Values estimated by a neural network for materials that may not exist (not calculations).

ML-r2SCAN+rVV10 with HSE06 band edges predicts that a vacancy on the molybdenum sublattice (V_Mo) in ordered W₀.₂₅Mo₀.₇₅S₂ [P6̄m2, No. 187] (remark: further charges may be stable) has a charge-state transition level (0/-1) referenced to the VBM of 0.4 eV.
ML-r²SCAN predicts that Ba2Pt6PdP [R-3m] has a ΔH_f of -0.7 eV atom⁻¹.
ML-DD-RSH-CAM gives oxygen at the phosphorus position (O_P) in Ba2 In5 P5 [Pnma, No. 62] (remark: further charges may be stable) a charge-state transition level (+1/0) referenced to the VBM of 0.5 eV.
ML-RPBE gives a B4 Hf1 Nb1(031) slab [Immm, No. 71] a ΔE_N (RPBE) of -1.0 eV.